# Learned estimates of DFT results

Formula, Theory, Remark, Metal gate effective work function [eV]
"film of crystalline Hf3Al on a-HfO2, with 7 interfacial O atoms per nm²", ML-r²SCAN, a learned potential made the glass; this method failed a lab check, 3.54
film of RhPt on a-ZrO2, ML-r²SCAN, a learned potential made the glass; this method failed a lab check, 4.97
film of InSi on a-Al2O3, ML-r²SCAN, a learned potential made the glass; this method failed a lab check, 4.09
film of AgTa on a-Al2O3, ML-r²SCAN, a learned potential made the glass; this method failed a lab check, 3.92
largely disordered LaSr on amorphous Al2O3 with 2 O/nm² between them, ML-r²SCAN, a learned potential made the glass; this method failed a lab check, 3.14
"film of W3Tc on a-HfO2, with 7 interfacial O atoms per nm²", ML-r²SCAN, a learned potential made the glass; this method failed a lab check, 4.44
"film of crystalline ScTiN2 on a-ZrO2, with 4.5 interfacial O atoms per nm²", ML-r²SCAN, a learned potential made the glass; this method failed a lab check, 3.98
Sr3Ca on amorphous ZrO2, ML-r²SCAN, a learned potential made the glass; this method failed a lab check, 3.52
film of SbTa on a-HfO2, ML-r²SCAN, a learned potential made the glass; this method failed a lab check, 4.56
film of crystalline ReY on a-ZrO2, ML-r²SCAN, a learned potential made the glass; this method failed a lab check, 3.47
crystalline MoW on amorphous ZrO2, ML-r²SCAN, a learned potential made the glass; this method failed a lab check, 3.98
Os3Hf on amorphous Al2O3, ML-r²SCAN, a learned potential made the glass; this method failed a lab check, 4.13